ML-r2SCAN with HSE06 band edges gives Ta₂B/ZnS(110) (remark: this method failed a lab check) an n-type barrier height of 1.1 eV.
ML-r2SCAN with HSE06 band edges gives YAu/GaN(0001) (remark: this method failed a lab check) an n-type barrier height of 1.1 eV.
ML-r2SCAN with HSE06 band edges gives NbGe2 on β-Ga2O3(100) (remark: this method failed a lab check) an n-type barrier height of 0.7 eV.
ML-r2SCAN with HSE06 band edges gives MgIr2 on α-Ga2O3(11-20) (remark: this method failed a lab check) an n-type barrier height of 0.8 eV.